These calculated values have been blurred a little, so none is exact.

This section concerns SnSb2Te4(0001) (R-3m) on a ZrMo2O8(20-1) (C2/c) substrate, whose hole barrier from SnSb2Te4 into ZrMo2O8 in approximate r²SCAN+rVV10 with HSE06 band edges is about 3.30 eV.
Density functional theory with approximate r²SCAN+rVV10 with HSE06 band edges puts the electron barrier from AlF3 into B for R-3m B(11-20) on R-3c AlF3(11-20) at about -0.09 eV.
Our approximate r²SCAN estimate of the ΔE_seg per defect for a Σ11(113) grain boundary in Mo with S in hole 3 and its roomy atom taken out is about -1.1 eV.
As for the 2D heterostructure ZrSeS/PtTeSe (remark: this method failed a lab check: barrier for holes), the hole barrier from PtTeSe into ZrSeS with approximate r²SCAN+rVV10 with HSE06 band edges comes out at 0.22 eV.
The short answer is that the approximate HSE06 pairing energy (positive if bound) for neutral defects for zirconium replacing scandium paired with silicon replacing scandium (Zr_Sc–Si_Sc) in cubic Sc2O3 (Ia-3) is about 1.11 eV.
Approximate r²SCAN predicts the GB segregation energy at the energetically preferred site for O in Al at 850 K to be about -0.12 eV.
If you need the (−1/−2) thermodynamic transition level above the valence band edge for vanadium replacing silicon paired with scandium replacing silicon in 4H-SiC, approximate HSE06 gives about 2.61 eV.
For phosphorus replacing sulfur paired with nitrogen replacing sulfur (P_S–N_S) in 2H-MoS2, approximate HSE06 gives the metastable acceptor ionization energy (0/−1) as about 0.9 eV.
The approximate HSE06 prediction for the pairing energy (positive if bound) for neutral defects of zirconium replacing gallium paired with lithium replacing gallium (Zr_Ga–Li_Ga) in monoclinic Ga2O3 is 4.11 eV.
Evaluating the migration barrier for 3D diffusion for S migration by the interstitial mechanism in AlAs (F-43m, zinc-blende, charge 0) with approximate HSE06 gives 1.07 eV.
When diffusion of interstitial titanium in zinc-blende InP (+2 charge state, unpaired electrons: 2) is treated with approximate HSE06, the migration barrier for 3D diffusion is 0.86 eV.
For a system consisting of an oxygen interstitial paired with aluminum replacing gallium (O_i–Al_Ga) in InGaZnO4 (P2/m, ordered mixed crystal), the approximate HSE06 pairing energy (positive if bound) for neutral defects is 0.61 eV.
The work of separation per unit area that approximate r²SCAN+rVV10 assigns to Ta2Se3(10-1) (P21/m) with a SrNbO3(100) (Pnma) overlayer is 0.70 J m⁻².
Estimated (+2/+1) thermodynamic transition level above the valence band edge for Zr on Y's site next to a vacancy of O in cubic Y2O3 (Ia-3) (approximate PBE0): 4.62 eV.
Approximate HSE06+SOC electron barrier from Al0.1875Ga0.8125N into GaN for Ga0.8125Al0.1875N/GaN, pseudomorphic on Al0.0625Ga0.9375N(0001): -0.11 eV.
Density functional theory with approximate r²SCAN (VASP, on a learned potential's structure, cutoff ev: 450, mesh ang: 40) puts the ΔE_seg per defect for a Σ3(112) grain boundary in copper with oxygen segregated to interstitial site 3, in a 2-fold cell at -1.1 eV.
The approximate r²SCAN+rVV10 with HSE06 band edges result for the hole barrier from Na3Sb into Ba3P2O8 of P63/mmc Na3Sb(10-11) on R-3m Ba3P2O8(01-15) is about 3.31 eV.
Here the p-type barrier height for GaN(0001) with an Yb3Ge5 overlayer (remark: this method failed its lab check) is given by approximate r²SCAN with HSE06 band edges as about 1.54 eV.
